Within ML-r2SCAN meta-GGA, ScTc4Ge2 (P42/mnm) is found to have a bulk elastic modulus of 204 GPa.
Ba3NaZnAs5 (Pn-3) was studied in ML-r2SCAN meta-GGA, where its bulk elastic modulus equals 37.3 GPa.
YbHf2Ru2Rh (Cmcm) was studied in ML-r2SCAN meta-GGA, where its bulk elastic modulus equals 162 GPa.
Within ML-r2SCAN meta-GGA, CrMnCoZn (F-43m) is found to have a bulk elastic modulus of 114 GPa.